1. NiSn$_{6}$Te$_{2}$PdSe$_{16}$ (No. 6): ML-r²SCAN+rVV10 resistivity–mean free path product along the worst axis 636 ×10⁻¹⁶ Ω m²
2. Al$_{2}$Pd$_{8}$B (No. 12): ML-DFT (r2SCAN) resistivity–mean free path product along the worst axis 17.2 ×10⁻¹⁶ Ω m²